Estimated by a model fitted to DFT

{"compound": "monoclinic Ga2O3", "system": "nearest-neighbour configuration of the Na_i defect and the Cu_i defect", "method": "ML-HSE06", "remark": "shallow levels aren't counted", "transition level above valence band (+2/0) [eV]": 3.69}
{"compound": "Al2O3", "system": "+3 state of Mo_i, θ-phase", "method": "ML-estimated r2SCAN", "energy barrier for diffusion (excluding formation) [eV]": 1.6}
{"compound": "4H-SiC", "system": "complex of a C_i interstitial and a lithium atom at an interstitial site", "method": "ML-predicted HSE06", "binding energy of the neutral pair [eV]": 2.53}
{"compound": "crystalline InGaZnO4, with Ga and Zn ordered in rows", "system": "S-on-O substitution as a nearest neighbour of a single Zn atom replacing In", "method": "ML-HSE06", "remark": "shallow levels aren't counted", "transition level above valence band (+1/-1) [eV]": 1.6}
{"compound": "c-In2O3", "system": "single Li atom replacing In next to one B atom in place of a host In atom", "method": "estimated HSE06", "remark": "shallow levels aren't counted", "+1/0 thermodynamic level (from VBM) [eV]": 0.81}
{"compound": "monoclinic ZrO2", "system": "B on Zr's site next to P on Zr's site", "method": "ML-HSE06", "remark": "shallow levels aren't counted", "position of the -2/-4 level above the VBM [eV]": 5.05}
{"compound": "silicon", "system": "Ag at a site normally held by Si next to a single Si vacancy", "method": "ML-predicted HSE06", "pair binding energy at total charge -2 [eV]": 3.02}
{"compound": "monoclinic HfO2", "system": "nearest-neighbor pair of interstitial Cr and Ti in place of one Hf atom", "method": "ML-predicted HSE06", "remark": "shallow levels aren't counted", "0/-1 level below the conduction band minimum [eV]": 1.56}
{"compound": "zinc-blende GaAs", "system": "complex of Te replacing an As atom and Y substituting for Ga", "method": "estimated HSE06", "binding energy (positive if they attract) (Fermi level at mid-gap) [eV]": 0.05}
{"compound": "HfZrO4", "space_group": "Pc", "system": "nearest-neighbor pair of N substituting for O and a Li_Zr substitution, an ordered alloy", "method": "surrogate HSE06", "remark": "shallow levels aren't counted", "+2/+1 thermodynamic level below the CBM [eV]": 3.82}
{"compound": "C-type Y2O3", "system": "Cl interstitial paired with B substituting for Y at nearest-neighbour distance", "method": "surrogate HSE06", "defect-pair binding energy for B_Y(-2) + Cl_i(-1) → B_Y–Cl_i(-3) [eV]": 0.47}
{"compound": "BN", "space_group": "F-43m", "system": "W occupying one B site next to Sr at a site normally held by B", "method": "ML-estimated HSE06", "remark": "shallow levels aren't counted", "ε(+2/+1) referenced to the valence band edge [eV]": 2.34}